Estimates for ideal, clean interfaces

Compound, Theory, Remark, Work of separation [J/m²]
orthorhombic InPO4(011) grown on orthorhombic Bi2SiO5(100), surrogate r2SCAN+rVV10, -, 1.37
P63/mmc V2AlC(0001) on P213 PtAl(110), surrogate r2SCAN+rVV10, -, 4.12
orthorhombic Cr3C2(001) grown on cubic YIr2(100), surrogate r2SCAN+rVV10, -, 4.46
tetragonal PaAs2(001) grown on cubic HgF2(111), surrogate r2SCAN+rVV10, this method failed a lab check: work of separation, 2.61
tetragonal ZrH2(112) grown on orthorhombic SrZrO3(001), surrogate r2SCAN+rVV10, this method failed a lab check: work of separation, 1.99
cubic Au(111) grown on trigonal Ta2C(10-10), surrogate r2SCAN+rVV10, -, 4.47
rhombohedral Ti5Al2C3(0001) grown on cubic Mo(110), surrogate r2SCAN+rVV10, -, 4.74
cubic YbIn(110) grown on tetragonal ZrH2(101), surrogate r2SCAN+rVV10, -, 1.8
F-43m BeTe(110) on Fm-3m NaCl(100), surrogate r2SCAN+rVV10, -, 0.19
P6/mmm HfB2(10-11) on Pm-3m ScPt(110), surrogate r2SCAN+rVV10, -, 2.93
tetragonal CoGa3(001) grown on orthorhombic HfGe2(010), surrogate r2SCAN+rVV10, -, 2.84
tetragonal CoGa3(001) grown on cubic Cu(111), surrogate r2SCAN+rVV10, -, 2.85
cubic MgAu(100) grown on cubic YPt2(110), surrogate r2SCAN+rVV10, -, 3
C2/c Nb2O5(100) on R-3c Fe2O3(01-12), surrogate r2SCAN+rVV10, -, 2.39
Ccce AuSn4(001) on Fm-3m Au(111), surrogate r2SCAN+rVV10, -, 1.48
tetragonal TiAl(110) grown on cubic HfN(100), surrogate r2SCAN+rVV10, -, 2.18
rhombohedral NiS(11-20) grown on cubic ZrC(100), surrogate r2SCAN+rVV10, -, 1.52
tetragonal TiAl(001) grown on orthorhombic CrB4(001), surrogate r2SCAN+rVV10, -, 5.37
cubic Ag(111) grown on monoclinic TiO(001), surrogate r2SCAN+rVV10, -, 1.79
P63/mmc Ru(10-10) on Pm-3m MgAu(100), surrogate r2SCAN+rVV10, -, 3.31
P41212 SiO2(100) on Fm-3m AgBr(110), surrogate r2SCAN+rVV10, -, 1.09
cubic ScNi2(111) grown on orthorhombic RbO(001), surrogate r2SCAN+rVV10, this method failed a lab check: work of separation, 0.51
orthorhombic Cu3Sn(001) grown on orthorhombic Cs2S(001), surrogate r2SCAN+rVV10, this method failed a lab check: work of separation, 0.69
Fm-3m Co2MnSi(110) on Cmcm BaPdS2(010), surrogate r2SCAN+rVV10, this method failed a lab check: work of separation, 1.46
cubic YB12(110) grown on cubic LaPt2(110), surrogate r2SCAN+rVV10, -, 3.4
tetragonal ThSiO4(100) grown on tetragonal ZrO2(101), surrogate r2SCAN+rVV10, -, 1.8
orthorhombic Nb3B4(001) grown on trigonal Co2AlSi2(0001), surrogate r2SCAN+rVV10, -, 4.35
hexagonal MoP(10-10) grown on cubic Li(111), surrogate r2SCAN+rVV10, -, 2.47
cubic TbMg(100) grown on tetragonal CaMoO4(001), surrogate r2SCAN+rVV10, this method failed a lab check: work of separation, 2.81
Pm-3m ScPt3(111) on Pnma InSbS3(001), surrogate r2SCAN+rVV10, this method failed a lab check: work of separation, 1.62
Ca(001) on MgF2(101) (rutile structure), surrogate r2SCAN+rVV10, this method failed a lab check: a work of adhesion's change between two substrates, 0.64
P42/n Hf3Ge(100) on Pnma IrGe(011), surrogate r2SCAN+rVV10, -, 4.21